Estimates for ideal, clean interfaces

Q: What does ML-estimated r²SCAN+rVV10 give for P63/mmc C(0001) on Fm-3m SrO(100) (remark: this method failed a lab check: work of separation)?
A: The work of separation (WoS) is 0.4 J m-2.

Q: What does ML-estimated r²SCAN+rVV10 give for tetragonal LaCuOSe (102) covered by tetragonal AlInAs₂ (112) [zincblende (110)]?
A: The work of separation (WoS) is 0.9 J m-2.

Task: estimate the ML-estimated r²SCAN+rVV10 result for tetragonal TaTe₄ (100) covered by tetragonal Ti₅Si₄ (001).
Answer: work of separation (WoS) 1.9 J m-2

Q: What does ML-estimated r²SCAN+rVV10 give for cubic CaSe (100) covered by hexagonal TaS₂ (0001) (remark: this method failed a lab check: work of separation)?
A: The work of separation (WoS) is 0.4 J m-2.

Q: What does ML-estimated r²SCAN+rVV10 give for wurtzite CuI (101̄0) covered by fcc Au (110) (remark: this method failed a lab check: work of separation)?
A: The work of separation (WoS) is 1.1 J m-2.

Q: What does ML-estimated r²SCAN+rVV10 give for hexagonal Ba₄Ta₂O₉ (0001) covered by hexagonal GaS (0001)?
A: The work of separation (WoS) is 0.2 J m-2.

Q: What does ML-estimated r²SCAN+rVV10 give for hexagonal Pt₂B (0001) covered by hexagonal Zn (101̄0)?
A: The work of separation (WoS) is 3.2 J m-2.

Q: What does ML-estimated r²SCAN+rVV10 give for hexagonal La (0001) covered by cubic ZrRh₃ (100)?
A: The work of separation (WoS) is 4.1 J m-2.

Q: What does ML-estimated r²SCAN+rVV10 give for Pnnm PtGe2(101) on Fm-3m RbF(100) (remark: this method failed a lab check: work of separation)?
A: The work of separation (WoS) is 0.5 J m-2.

Task: estimate the ML-estimated r²SCAN+rVV10 result for tetragonal CoPt (100) covered by fcc Cu (110).
Answer: work of separation (WoS) 3.7 J m-2

Q: What does ML-estimated r²SCAN+rVV10 give for cubic SiC₂N₄ (110) covered by tetragonal Ta₃B₂ (100) (remark: this method failed a lab check: work of separation)?
A: The work of separation (WoS) is 1.2 J m-2.

Task: estimate the ML-estimated r²SCAN+rVV10 result for cubic HoTl (100) covered by trigonal Ti₃O (101̄1).
Answer: work of separation (WoS) 3.3 J m-2

Q: What does ML-estimated r²SCAN+rVV10 give for Ag (111) on a B-terminated aluminium diboride-type ScB₂ (0001) substrate (remark: this method has passed no lab check, and failed one on pairs that react)?
A: The interfacial cleavage energy is 2.9 J m-2.

Task: estimate the ML-estimated r²SCAN+rVV10 result for RuAl (110) on a rhombohedral MoB2-type MoB₂ (011̄2) substrate (remark: this method has passed no lab check, and failed one on pairs that react).
Answer: interfacial cleavage energy 3.9 J m-2

Task: estimate the ML-estimated r²SCAN+rVV10 result for orthorhombic SrCO₃ (101) covered by trigonal Ti₃O (101̄1) (remark: this method failed a lab check: work of separation).
Answer: work of separation (WoS) 1.2 J m-2

Task: estimate the ML-estimated r²SCAN+rVV10 result for Ag (001) on a TiAl-terminated antiperovskite-type Ti₃AlC (111) substrate (remark: this method has passed no lab check, and failed one on pairs that react).
Answer: interfacial cleavage energy 2.8 J m-2